* LaPS4 (space group I41/acd), Ce on La's site, in the growth that favours it most: ML-r2SCAN+rVV10 with HSE06 band edges (remark: further charges may be stable) formation energy with Fermi level in mid gap 0.19 eV
* Sr2BeSnS4 (space group I-4), interstitial H: an ML model of the study of a defect (r2SCAN, against HSE06's band edges) (remark: further charges may be stable) defect's formation energy in mid-gap, under the growth that favours it 1.27 eV
* Cu₂P₇ (space group C2/m), N_P center: an ML model of the study of a defect (r2SCAN, against HSE06's band edges) (remark: further charges may be stable) defect's formation energy in mid-gap, under the growth that favours it 1.58 eV
* NaCl·2H2O (space group P21/c), O vacancy, in the growth that favours it most: ML-r2SCAN+rVV10 with HSE06 band edges (remark: further charges may be stable) formation energy with Fermi level in mid gap 1.62 eV
* Si₃H₉C₈N₅O₈ (space group I4̄2d), As_Si center, in the growth regime where the defect forms most readily: ML-r2SCAN with HSE06 band edges (remark: further charges may be stable) formation energy with Fermi level in mid gap 1.84 eV
* Be4Te3Se (space group P-4m2), Al on Be's site: an ML model of the study of a defect (r2SCAN, against HSE06's band edges) (remark: further charges may be stable) defect's formation energy in mid-gap, under the growth that favours it 0.57 eV
* KPZn (space group P4/nmm), V_Zn center, in the growth regime where the defect forms most readily: ML-r2SCAN with HSE06 band edges (remark: further charges may be stable) formation energy with Fermi level in mid gap 0.48 eV
* Bi₃O₂S₃ (space group I4/mmm), Cl_S center: an ML model of the study of a defect (r2SCAN+rVV10, against HSE06's band edges) (remark: further charges may be stable) defect's formation energy in mid-gap, under the growth that favours it 0.14 eV
* Al₃GaN₄ (space group Cm), Hᵢ center, in the growth regime where the defect forms most readily: ML-r2SCAN with HSE06 band edges (remark: further charges may be stable) formation energy with Fermi level in mid gap 2.32 eV
* yttrium carbodiimide (Y₂(CN₂)₃) (space group R3̄c), Hᵢ center, in the growth regime where the defect forms most readily: ML-r2SCAN with HSE06 band edges (remark: further charges may be stable) formation energy with Fermi level in mid gap 1.53 eV
* CaHf₂MnSe₆ (space group R3), O_Se center, in the growth regime where the defect forms most readily: ML-r2SCAN with HSE06 band edges (remark: further charges may be stable) formation energy with Fermi level in mid gap 1.10 eV
* FrZnGaSe3 (space group Cm), Zn on Ga's site, in the growth that favours it most: ML-r2SCAN with HSE06 band edges (remark: further charges may be stable) formation energy with Fermi level in mid gap -0.10 eV
* LuP₂RbS₆ (space group P1̄), Naᵢ center, in the growth regime where the defect forms most readily: ML-r2SCAN+rVV10 with HSE06 band edges (remark: further charges may be stable) formation energy with Fermi level in mid gap 0.96 eV
* Au₂CdNd₂S₄Se₃Si (space group P1̄), Si_Au center, in the growth regime where the defect forms most readily: ML-r2SCAN+rVV10 with HSE06 band edges (remark: further charges may be stable) formation energy with Fermi level in mid gap 2.08 eV
* V2O5 (space group Pnma), Si on V's site: an ML model of the study of a defect (r2SCAN+rVV10, against HSE06's band edges) (remark: further charges may be stable) defect's formation energy in mid-gap, under the growth that favours it 2.34 eV
* BaF₆GaIn (space group P3m1), Cu_In center, in the growth regime where the defect forms most readily: ML-r2SCAN with HSE06 band edges (remark: further charges may be stable) formation energy with Fermi level in mid gap 0.76 eV
* Cd₂Cs₂Er₂S₃Te₃ (space group Cmcm), V_Er center, in the growth regime where the defect forms most readily: ML-r2SCAN+rVV10 with HSE06 band edges (remark: further charges may be stable) formation energy with Fermi level in mid gap 1.28 eV
* P₂S₆Zn (space group C2/c), N_S center, in the growth regime where the defect forms most readily: ML-r2SCAN with HSE06 band edges (remark: further charges may be stable) formation energy with Fermi level in mid gap 1.27 eV
* HgTe₂Zn (space group I4̄2d), Hg_Zn center, in the growth regime where the defect forms most readily: ML-r2SCAN with HSE06 band edges (remark: further charges may be stable) formation energy with Fermi level in mid gap 0.07 eV
* Cu₂GeO₃ (space group Cc), Si_Ge center: an ML model of the study of a defect (r2SCAN, against HSE06's band edges) (remark: further charges may be stable) defect's formation energy in mid-gap, under the growth that favours it 0.01 eV
* CaY6Mn5O18 (space group P1), interstitial O, in the growth that favours it most: ML-r2SCAN with HSE06 band edges (remark: further charges may be stable) formation energy with Fermi level in mid gap 1.81 eV
* Cu₂SSiTe₃Zn (space group Cm), Co_Cu center, in the growth regime where the defect forms most readily: ML-r2SCAN with HSE06 band edges (remark: further charges may be stable) formation energy with Fermi level in mid gap 1.10 eV
* Ca₂O₈Se₃ (space group P1̄), Cl_O center, in the growth regime where the defect forms most readily: ML-r2SCAN with HSE06 band edges (remark: further charges may be stable) formation energy with Fermi level in mid gap 1.94 eV
* O₁₂Sr₉Y₂ (space group P3̄m1), Hᵢ center: an ML model of the study of a defect (r2SCAN, against HSE06's band edges) (remark: further charges may be stable) defect's formation energy in mid-gap, under the growth that favours it 0.72 eV
* AgBi₂ClSe₃ (space group P2₁/m), Pb_Bi center, in the growth regime where the defect forms most readily: ML-r2SCAN+rVV10 with HSE06 band edges (remark: further charges may be stable) formation energy with Fermi level in mid gap 0.29 eV
* KMgO₉P₃ (space group P6̄c2), Cl_O center, in the growth regime where the defect forms most readily: ML-r2SCAN with HSE06 band edges (remark: further charges may be stable) formation energy with Fermi level in mid gap 1.98 eV
* Ga4B6O15 (space group R3), interstitial H: an ML model of the study of a defect (r2SCAN, against HSE06's band edges) (remark: further charges may be stable) defect's formation energy in mid-gap, under the growth that favours it 1.14 eV
* AlAs₂K₂Na (space group Ibam), Ba_K center: an ML model of the study of a defect (r2SCAN, against HSE06's band edges) (remark: further charges may be stable) defect's formation energy in mid-gap, under the growth that favours it 0.17 eV
* calcium fluoride (CaF₂) (space group Fm3̄m), O_F center, in the growth regime where the defect forms most readily: ML-r2SCAN with HSE06 band edges (remark: further charges may be stable) formation energy with Fermi level in mid gap 1.09 eV
* Cu₃NbTe₄ (space group P4̄3m), F_Te center, in the growth regime where the defect forms most readily: ML-r2SCAN+rVV10 with HSE06 band edges (remark: further charges may be stable) formation energy with Fermi level in mid gap 2.25 eV
* Cu₆S₁₂Y₄Zn₃ (space group R3), Y_Zn center, in the growth regime where the defect forms most readily: ML-r2SCAN with HSE06 band edges (remark: further charges may be stable) formation energy with Fermi level in mid gap 1.62 eV
* Al₄Ca₃P₆ (space group F4̄3m), Pᵢ center, in the growth regime where the defect forms most readily: ML-r2SCAN with HSE06 band edges (remark: further charges may be stable) formation energy with Fermi level in mid gap 1.16 eV